## crystalline HfTiC2 electrode on SiO2
ML-r2SCAN results
remark: a learned potential made the glass; this method failed a lab check
eWF: 4.47 eV

## largely disordered ScSr on amorphous Al2O3
ML-r2SCAN results
remark: a learned potential made the glass; this method failed a lab check
eWF: 3.14 eV

## Ta3Pt on amorphous ZrO2
ML-r2SCAN results
remark: a learned potential made the glass; this method failed a lab check
eWF: 3.97 eV

## Nb3Si electrode on HfO2, with 2 O/nm² at the interface
ML-r2SCAN results
remark: a learned potential made the glass; this method failed a lab check
eWF: 3.94 eV